Compound	Symmetry	Theory	Remark	Result
RbLiCaS2	R3	ML-r2SCAN with spin–orbit coupling	-	linear spin-splitting coefficient for holes 0.0925 eV Å
amorphous Ge14Se73Te13	-	ML-r2SCAN+rVV10	a learned potential made the glass	mean coordination number 2.3
PtPS	Pbcn	ML-r2SCAN+rVV10	-	estimated band-gap deformation potential dE_g/d ln V 3.22 eV
C8H10N4Sb2	C2/c	ML-r2SCAN+rVV10 shifted to the HSE06 gap	-	photon energy at which the direct absorption coefficient reaches 1 μm⁻¹ 3.45 eV
Tb2Y4TlCu2Sn2	P21/m	ML-DFT-r2SCAN	-	ρ 7.24 g cm⁻³
BaSr16Mg6Au3	Cmmm	ML-DFT-r2SCAN	-	ρ 3.39 g cm⁻³
Cr2CuAs2	P4/nmm	ML-r2SCAN+rVV10	-	Debye velocity 2.74 km/s
Zr5PdRu4	P4/mmm	ML-DFT-r2SCAN	-	unscreened Drude ħω_p 3.95 eV